Predictions of a model fitted to DFT for materials that may not exist (not simulated directly)

Lu2CSe [R-3m] by ML-r²SCAN => B 114 GPa
Sr6Ca4AlSiSn15Ir2 [P-1] by ML-r²SCAN => B 46 GPa
Ca6Rh2Pd [P4_222] by ML-r²SCAN => B 39 GPa
ScAg6Ga2 [P4/mmm] by ML-r²SCAN => B 95 GPa
Na6UO6 [R-3m] by ML-r²SCAN => B 58 GPa
Zr3Mg2Ge [Fd-3m] by ML-r²SCAN => B 87 GPa
Zr3Mn2Pd [P4/mmm] by ML-r²SCAN => B 97 GPa
Y2Cd5O8 [Immm] by ML-r²SCAN => B 138 GPa
Sb2S3 [I41/amd] by ML-r²SCAN => B 25 GPa
ZrCl2 [Fm-3m] by ML-r²SCAN => B 36 GPa
Ba4AsS2 [Cmcm] by ML-r2SCAN+rVV10 => B 35 GPa
K3Bi(NO4)2 [P2_1/m] by ML-r2SCAN+U => B 30 GPa
Ba3Pd4Ru4 [I-43m] by ML-r²SCAN => B 94 GPa
TiAlSn4 [I4/mcm] by ML-r²SCAN => B 68 GPa
Sr24Ni2Pd4Ru3 [C2/m] by ML-r²SCAN => B 20 GPa
Y3Zn2B2Rh2Au3 [R-3m] by ML-r²SCAN => B 123 GPa
LaIr8 [I4/mmm] by ML-r²SCAN => B 266 GPa
Sc3Pt3Si2 [Cmcm] by ML-r²SCAN => B 151 GPa
BeGe3B8Rh8 [C2] by ML-r²SCAN => B 208 GPa
Sr2FeGe2O7 [P2_12_12] by ML-r2SCAN+U => B 81 GPa
Ti5Bi [R32] by ML-r²SCAN => B 104 GPa
RaSr4Au2O8 [I4/mmm] by ML-r²SCAN => B 94 GPa
La2Rh3Si3B4 [I4/mmm] by ML-r²SCAN => B 157 GPa
MoRh5Zn4 [P4/mmm] by ML-r²SCAN => B 211 GPa
TiPt3Au [P21/m] by ML-r²SCAN => B 217 GPa
La8Mn3AlIr4Os [Pm] by ML-r²SCAN => B 64 GPa
Zr6GaTe2 [P-62m] by ML-r²SCAN => B 115 GPa
La3PO3 [P4/nmm] by ML-r²SCAN => B 85 GPa
Gd2SO6 [P2/c] by ML-r²SCAN => B 136 GPa
Co2RhIr [P4mm] by ML-r²SCAN => B 246 GPa
BaIr2Ga2 [I4/mmm] by ML-r²SCAN => B 75 GPa
Sn3C2N [P-3m1] by ML-r²SCAN => B 104 GPa